Machine-learning estimates, not calculations

{"compound": "θ-Al2O3", "space_group": "C2/m", "system": "K on Al's site next to Li on Al's site", "method": "ML-estimated HSE06", "remark": "shallow levels aren't counted", "E(0/-1) − E_VBM [eV]": 1.86}
{"compound": "germanium", "system": "nearest-neighbour pair of the In-on-Ge substitution and a single Be interstitial", "method": "estimated HSE06", "energy gain upon In_Ge(-1) + Be_i(0) → In_Ge–Be_i(-1) [eV]": 0.25}